68.5SiO2·21SrO·10.5Ta2O5 glass by ML-r2SCAN meta-GGA (remark: a learned potential made the glass) => formation energy -3.02 eV per atom
58.2GeO2·29.1Sc2O3·12.8Al2O3 glass by ML-r2SCAN meta-GGA (remark: a learned potential made the glass) => formation energy -2.86 eV per atom
70Al2O3·30Ta2O5 glass by ML-r2SCAN meta-GGA (remark: a learned potential made the glass) => formation energy -3.06 eV per atom
amorphous Ge34As8S58 by ML-r2SCAN+D3 (remark: a learned potential made the glass) => formation energy -0.22 eV per atom
Ga8As3Sb17Se72 glass by ML-r2SCAN+D3 (remark: a learned potential made the glass) => formation energy -0.15 eV per atom
Si0.44Y0.42Al0.14O0.914N0.537 glass by ML-r2SCAN meta-GGA (remark: a learned potential made the glass) => formation energy -2.60 eV per atom
amorphous Al31Y26Si24La19 oxide by ML-r2SCAN meta-GGA (remark: a learned potential made the glass) => formation energy -3.40 eV per atom
amorphous Sb oxynitride with 32% N by ML-r2SCAN meta-GGA (remark: a learned potential made the glass) => formation energy -1.17 eV per atom
Ga5Si15Te69Se11 glass by ML-r2SCAN+D3 (remark: a learned potential made the glass) => formation energy -0.03 eV per atom
Ga11Ge21Sb10Te58 glass by ML-r2SCAN+D3 (remark: a learned potential made the glass) => formation energy -0.05 eV per atom
Ge9As15Te76 glass by ML-r2SCAN+D3 (remark: a learned potential made the glass) => formation energy 0.11 eV per atom
amorphous Si64Sr28Sc4Ti4 oxide by ML-r2SCAN meta-GGA (remark: a learned potential made the glass) => formation energy -3.09 eV per atom